the interface of Al$_{0.8125}$Ga$_{0.1875}$As$_{0.9375}$Sb$_{0.0625}$ with InGaAs (In content 6.25%), strained to GaAs (001) was studied in ML-HSE06 + SOC (remark: this method failed a lab check), where its CBM of In$_{0.0625}$Ga$_{0.9375}$As relative to Al$_{0.8125}$Ga$_{0.1875}$As$_{0.9375}$Sb$_{0.0625}$ equals -0.25 eV.

the interface of AlGaSb (Al content 68.75%) with Al$_{0.875}$Ga$_{0.125}$As$_{0.1875}$Sb$_{0.8125}$, strained to In$_{0.3125}$Al$_{0.6875}$Sb (001) was studied in ML-HSE06 + SOC (remark: this method failed a lab check), where its CBM of Al$_{0.875}$Ga$_{0.125}$As$_{0.1875}$Sb$_{0.8125}$ relative to Al$_{0.6875}$Ga$_{0.3125}$Sb equals -0.14 eV.

the interface of InGaSb (In content 6.25%) with GaSb, strained to In$_{0.75}$Al$_{0.25}$As (001) was studied in ML-HSE06 + SOC (remark: this method failed a lab check), where its CBM of GaSb relative to In$_{0.0625}$Ga$_{0.9375}$Sb equals 0.08 eV.

Zn0.4375Mg0.5625S0.0625Se0.9375/In0.0625Ga0.9375P on CdS(001) was studied in ML-HSE06 + SOC (remark: this method failed a lab check), where its CBM of In$_{0.0625}$Ga$_{0.9375}$P relative to Zn$_{0.4375}$Mg$_{0.5625}$S$_{0.0625}$Se$_{0.9375}$ equals -0.33 eV.

Within ML-HSE06 + SOC, the interface of InAs with HgCdSe (Hg content 6.25%), strained to InAs (001) (remark: this method failed a lab check) is found to have a CBM of Hg$_{0.0625}$Cd$_{0.9375}$Se relative to InAs of 0.23 eV.

Within ML-HSE06 + SOC, In0.4375Ga0.5625As0.625P0.375/GaP on GaAs(001) (remark: this method failed a lab check) is found to have a CBM of GaP relative to In$_{0.4375}$Ga$_{0.5625}$As$_{0.625}$P$_{0.375}$ of 0.16 eV.

Within ML-HSE06 + SOC, the interface of InAlAs (In content 56.25%) with In$_{0.25}$Ga$_{0.75}$As$_{0.75}$Sb$_{0.25}$, strained to InP (001) (remark: this method failed a lab check) is found to have a CBM of In$_{0.25}$Ga$_{0.75}$As$_{0.75}$Sb$_{0.25}$ relative to In$_{0.5625}$Al$_{0.4375}$As of -0.27 eV.

Si0.0625Ge0.90625Sn0.03125/Si0.78125Ge0.21875 on Si0.78125Ge0.21875(001) was studied in ML-HSE06 + SOC (remark: this method failed a lab check), where its CBM of Si$_{0.78125}$Ge$_{0.21875}$ relative to Si$_{0.0625}$Ge$_{0.90625}$Sn$_{0.03125}$ equals -0.30 eV.

the interface of GaN with MgZnO (Mg content 18.75%), strained to GaN (0001) was studied in ML-HSE06 + SOC (remark: this method failed a lab check), where its CBM of Mg$_{0.1875}$Zn$_{0.8125}$O relative to GaN equals -0.13 eV.

the interface of AlAs with In$_{0.25}$Al$_{0.4375}$Ga$_{0.3125}$As$_{0.25}$P$_{0.3125}$Sb$_{0.4375}$, strained to GaAs (001) was studied in ML-HSE06 + SOC (remark: this method failed a lab check), where its CBM of In$_{0.25}$Al$_{0.4375}$Ga$_{0.3125}$As$_{0.25}$P$_{0.3125}$Sb$_{0.4375}$ relative to AlAs equals 0.11 eV.

the interface of AlAsSb (Sb content 87.5%) with Al$_{0.4375}$Ga$_{0.5625}$As$_{0.25}$Sb$_{0.75}$, strained to In$_{0.6875}$Ga$_{0.3125}$As (001) was studied in ML-HSE06 + SOC (remark: this method failed a lab check), where its CBM of Al$_{0.4375}$Ga$_{0.5625}$As$_{0.25}$Sb$_{0.75}$ relative to AlAs$_{0.125}$Sb$_{0.875}$ equals 0.06 eV.

Within ML-HSE06 + SOC, In0.1875Ga0.8125P0.8125Sb0.1875/GaAs0.875Sb0.125 on GaAs(001) (remark: this method failed a lab check) is found to have a CBM of GaAs$_{0.875}$Sb$_{0.125}$ relative to In$_{0.1875}$Ga$_{0.8125}$P$_{0.8125}$Sb$_{0.1875}$ of -0.34 eV.

Within ML-HSE06 + SOC, the interface of Ge with SiGe (Ge content 53.125%), strained to GaAs (001) (remark: this method failed a lab check) is found to have a CBM of Si$_{0.46875}$Ge$_{0.53125}$ relative to Ge of -0.24 eV.

In0.6875Al0.1875Ga0.125P/AlAs0.1875P0.625Sb0.1875 on Ge(110) was studied in ML-HSE06 + SOC (remark: this method failed a lab check), where its CBM of AlAs$_{0.1875}$P$_{0.625}$Sb$_{0.1875}$ relative to In$_{0.6875}$Al$_{0.1875}$Ga$_{0.125}$P equals -0.21 eV.

the interface of InAs$_{0.125}$P$_{0.75}$Sb$_{0.125}$ with In$_{0.375}$Al$_{0.5625}$Ga$_{0.0625}$As$_{0.75}$P$_{0.25}$, strained to InP (110) was studied in ML-HSE06 + SOC (remark: this method failed a lab check), where its CBM of In$_{0.375}$Al$_{0.5625}$Ga$_{0.0625}$As$_{0.75}$P$_{0.25}$ relative to InAs$_{0.125}$P$_{0.75}$Sb$_{0.125}$ equals 0.40 eV.

Within ML-HSE06 + SOC, the interface of In$_{0.9375}$Al$_{0.0625}$As$_{0.1875}$P$_{0.8125}$ with InAlAs (In content 50%), strained to InP (001) (remark: this method failed a lab check) is found to have a CBM of In$_{0.5}$Al$_{0.5}$As relative to In$_{0.9375}$Al$_{0.0625}$As$_{0.1875}$P$_{0.8125}$ of 0.23 eV.

Within ML-HSE06 + SOC, the interface of SiGe (Ge content 68.75%) with Si$_{0.75}$Ge$_{0.21875}$Sn$_{0.03125}$, strained to Si$_{0.03}$Ge$_{0.97}$ (110) (remark: this method failed a lab check) is found to have a CBM of Si$_{0.75}$Ge$_{0.21875}$Sn$_{0.03125}$ relative to Si$_{0.3125}$Ge$_{0.6875}$ of -0.25 eV.

the interface of GeSn (Sn content 12.5%) with SiGe (Ge content 81.25%), strained to Si$_{0.75}$Ge$_{0.25}$ (001) was studied in ML-HSE06 + SOC (remark: this method failed a lab check), where its CBM of Si$_{0.1875}$Ge$_{0.8125}$ relative to Ge$_{0.875}$Sn$_{0.125}$ equals 0.04 eV.

the interface of InAlAs (In content 25%) with Al$_{0.4375}$Ga$_{0.5625}$As$_{0.4375}$Sb$_{0.5625}$, strained to InP (110) was studied in ML-HSE06 + SOC (remark: this method failed a lab check), where its CBM of Al$_{0.4375}$Ga$_{0.5625}$As$_{0.4375}$Sb$_{0.5625}$ relative to In$_{0.25}$Al$_{0.75}$As equals 0.16 eV.

Within ML-HSE06 + SOC, the interface of InGaAs (In content 43.75%) with In$_{0.25}$Al$_{0.75}$As$_{0.875}$Sb$_{0.125}$, strained to InP (001) (remark: this method failed a lab check) is found to have a CBM of In$_{0.25}$Al$_{0.75}$As$_{0.875}$Sb$_{0.125}$ relative to In$_{0.4375}$Ga$_{0.5625}$As of 0.82 eV.

Within ML-HSE06 + SOC, InAs/AlP on GaP(001) (remark: this method failed a lab check) is found to have a CBM of AlP relative to InAs of 0.41 eV.

Within ML-HSE06 + SOC, the interface of AlAsSb (Sb content 18.75%) with Cd$_{0.4375}$Mg$_{0.5625}$S$_{0.6875}$Se$_{0.3125}$, strained to Ge (110) (remark: this method failed a lab check) is found to have a CBM of Cd$_{0.4375}$Mg$_{0.5625}$S$_{0.6875}$Se$_{0.3125}$ relative to AlAs$_{0.8125}$Sb$_{0.1875}$ of -0.26 eV.

the interface of InGaP (In content 81.25%) with In$_{0.125}$Al$_{0.0625}$Ga$_{0.8125}$As, strained to In$_{0.75}$Al$_{0.25}$As (001) was studied in ML-HSE06 + SOC (remark: this method failed a lab check), where its CBM of In$_{0.125}$Al$_{0.0625}$Ga$_{0.8125}$As relative to In$_{0.8125}$Ga$_{0.1875}$P equals -0.21 eV.

the interface of Al$_{0.0625}$Ga$_{0.9375}$As$_{0.5}$P$_{0.375}$Sb$_{0.125}$ with InAlAs (In content 56.25%), strained to InP (001) was studied in ML-HSE06 + SOC (remark: this method failed a lab check), where its CBM of In$_{0.5625}$Al$_{0.4375}$As relative to Al$_{0.0625}$Ga$_{0.9375}$As$_{0.5}$P$_{0.375}$Sb$_{0.125}$ equals 0.00 eV.